Rough figures, taken from calculations and perturbed at random.

We consider a solid solution of aluminum in molybdenum at a temperature of 650 K, for which the approximate r2SCAN Gibbs energy of GB segregation is -0.1 eV.
For the pairing energy (neutral pair from neutral constituents, energy released on pairing) for the Fᵢ–C_{Si} center in diamond cubic silicon (Fd3̄m, #227), the approximate HSE06 value is about 0.3 eV.
We report the approximate HSE06 + spin-orbit coupling barrier height for holes going from In₀.₃₁₂₅Al₀.₆₈₇₅As₀.₈₁₂₅Sb₀.₁₈₇₅ to GaAs₀.₅Sb₀.₅ for the junction between In₀.₃₁₂₅Al₀.₆₈₇₅As₀.₈₁₂₅Sb₀.₁₈₇₅ and GaSb₀.₅As₀.₅, (001) orientation, at the in-plane lattice constant of InP as -0.55 eV.
According to approximate HSE06, the E_CBM - E(0/-1) for the Be_{Al}–B_{Al} center in wurtzite aluminum nitride (P6₃mc, #186) equals 3.99 eV.
Checked the approximate r2SCAN segregation energy from bulk Si for the Ge/Si(001) heterostructure with an interfacial Ge or Si atom replaced by Pb (1.69×10¹⁴ per cm²) and got -0.04 eV.
For P6/mmm ThNi2(10-10) on Pa-3 PdAs2(111), the approximate r2SCAN+rVV10 W_sep is 3.7 J/m^2.
The W_sep that approximate r2SCAN+rVV10 assigns to W(110) on top of Ta₂O₅(111) (B-type pentoxide type) (remark: this method failed a lab check: a work of adhesion's change between two substrates) is about 2.1 J/m^2.
Checked the approximate HSE06 Em along [0 1 0] for diffusion of the Cl_{O}-Vac_{O} complex in β-gallium(III) oxide (q=+1) and got about 4.27 eV.
Going by approximate r2SCAN+rVV10 with HSE06 band edges, the barrier height for electrons going from Bi₁₂SiO₂₀ to ZrO₂ for Fm-3m ZrO2(110) on I23 Bi12SiO20(110) should be about 0.99 eV.
Applied to a solid solution of magnesium in tantalum at a temperature of 850 K, approximate r2SCAN gives the strongest segregation energy as about -0.70 eV.
Approximate r2SCAN puts the solute-vacancy binding energy (positive when binding is favorable) for diffusion of the Ge_{Ru}-Vac_{Ru} complex in hcp ruthenium metal at about 0.51 eV.
With exchange and correlation described by approximate HSE06, the pairing energy (Al_{Zr}⁻¹ + C_{O}⁺² -> (Al_{Zr}-C_{O})⁺¹, energy released on pairing) for Al on Zr's site next to C on O's site in monoclinic ZrO2 (P21/c) is about 2.19 eV.
Next is diffusion of the O_{N}-Vac_{N} complex in wurtzite aluminum nitride (q=+2) (remark: The guest and the vacancy have formal charges of one sign, so they may repel, and be kept together only by the definition), where approximate r2SCAN puts the migration energy barrier Em parallel to the (0 0 1) plane at 4.90 eV.
The approximate HSE06 (VASP, unrelaxed, k points: 2) data give the segregation energy E_seg from the bulk for the boron impurity occupying silicon site 2 in plane 5, surrounded by 4 Si, at an amorphous Ti₀.₅₀Si₀.₅₀ contact on silicon (sample 5) as -0.90 eV.
With the approximate HSE06 functional, the pairing energy (S_{O}⁺² + Sc_{Hf}⁻¹ -> (S_{O}-Sc_{Hf})⁺¹, energy released on pairing) for the Sc_{Hf}–S_{O} center in monoclinic hafnia (remark: a level of S_O–Sc_Hf may be missing) works out to 0.91 eV.
The table lists the approximate HSE06 + spin-orbit coupling barrier height for electrons going from Al₀.₁₈₇₅Ga₀.₈₁₂₅N to Al₀.₀₆₂₅Ga₀.₉₃₇₅N for Al0.1875Ga0.8125N/Al0.0625Ga0.9375N on GaN(0001) as -0.2 eV.
